Values estimated by a neural network for materials that may not exist

ML-r²SCAN+U run on Cs₃Fe₅(PO₄)₆ [C2/c] finished: hole eff. mass = 7.2 m_e
ML-r²SCAN run on Ba₅Sr₃AcBi₂O₁₃ [P2₁/c] finished: hole eff. mass = 3.23 m_e
ML-r²SCAN run on BaAg₂F₈ [I4̄] finished: hole eff. mass = 18.6 m_e
ML-r²SCAN+rVV10, averaged at 300 K run on BaLa₂In₂SnO₉ [Fd3̄m] finished: ⟨m_h*⟩ = 1.65 m_e